Estimates, from a fitted model

# ML-estimated thermal conductivity [W/(m K)]
AlTmO₃, 6.9
Bi₂Mg₃TeO₉, 1.88
InGe₀.₉Si₀.₁Te₃, 0.64
W₀.₁₅Te₀.₈₅O₂, 1.59
PbBi₂F₈, 0.71
CoCsI₄O₁₂, 1.09
CuCo₀.₆₉Sn₁.₃₁S₄, 1.24
MnSbSe, 2.46
YCsSeO, 1.74
LaNi, 19.1
Pb₂K₂S₂O₇, 1.25
ZnHg₂O₃, 2.58
ZrGaCu2, 33.7
Hf₅Cu₃Bi₃S₁₄, 1.13
Sr₃C₅S₂O₁₁, 1.59
LiY0.36Lu0.64F4, 4.04
GaP₀.₉₉Bi₀.₀₁, 50.0
Ho₁.₉₆Sc₀.₀₄O₃, 7.3
BiKTe₂, 0.78
CrN₂, 56
Cu₂SnAs₂, 19.2
BiCuSeCl₂, 0.82
Sr4LaN3O10, 1.18
PbRb₄I₆, 0.377
Zn₂Sr₂O₂TeS, 1.75
Zn₀.₉Be₀.₁S, 6.2
AuP₂, 2.69
NiYP, 15.2
Sm3Sn4PO14, 2.21
Ag₃In₅Te₆Se₃, 0.68
HfNiSb, 11.0
TmNdP₂O₈, 4.13